Estimates, from a fitted model

For each compound: ML-estimated band gap [electron-volts]; ML-estimated formation enthalpy [eV per atom]; ML-estimated α_L [10⁻⁶/K]
Sr8.007Ge2.043Bi7.949Te0.01Se23.99 | 0.70 -1.05 16.3
Ir0.7Co0.3O2 (#136) | 0.73 -0.94 5.9
Bi1.64Sb0.36Te3 | 0.15 -0.15 15.3
BiCo2KO5 | 1.1 -1.41 12.2
Au6PS5Br | 1.9 -0.12 17.8
TiPdS4 | 0.74 -0.86 11.0
Rb0.5Ag0.5O | 1.8 -0.81 25.9
K2Mo2SSeO11 | 3.1 -1.83 25.6